Q: What does ML-DFT-HSE06 give for Ca3SF3 (R-3, No. 148)?
A: The electronic part of the relative permittivity (ε_el) is 3.7.

Task: estimate the ML-DFT-r2SCAN result for KLaMgTeO6 (Pc, No. 7).
Answer: predicted bandgap energy 3.7 eV

Task: estimate the ML-r²SCAN+rVV10 result for Na10Sr2N3 (I4/mmm, No. 139).
Answer: modulus of rigidity 8 GPa

Task: estimate the ML-HSE06+SOC result for Si0.3125Ge0.6875/Al0.4375Ga0.5625As on Ge0.9Sn0.1(001) (remark: this method failed a lab check).
Answer: conduction band step from Si0.3125Ge0.6875 to Al0.4375Ga0.5625As 0.4 eV